Neural-network predictions for known or invented materials (not calculations)

[ML-r2SCAN shifted to the HSE06 gap] O7P2Ta (P2_1): theoretical maximum power conversion efficiency of a 0.5 μm thick solar cell from direct absorption = 19.9 %
[ML-r2SCAN shifted to the HSE06 gap] Bi2GdIO4 (P4/mmm): theoretical maximum power conversion efficiency of a 0.5 μm thick solar cell from direct absorption = 8.0 %
[ML-r2SCAN+rVV10 shifted to the HSE06 gap] Cl10Cs3Cu2Rb3 (P4/mbm): theoretical maximum power conversion efficiency of a 0.5 μm thick solar cell from direct absorption = 12.3 %
[ML-r2SCAN+rVV10 shifted to the HSE06 gap] C7H18N2O6 (P2_1): theoretical maximum power conversion efficiency of a 0.5 μm thick solar cell from direct absorption = 0.0 %